Estimates for ideal, clean interfaces

| Crystal | Theory | Remark | W_sep [J/m^2] |
|---|---|---|---|
| film of TbZn(110) [Pm-3m] on KI(100) [Fm-3m] | ML-r2SCAN+rVV10 | this method failed a lab check: work of separation | 0.5 |
| film of FeRh(110) [Pm-3m] on YSi2(001) [I41/amd] | ML-r2SCAN+rVV10 | - | 3.1 |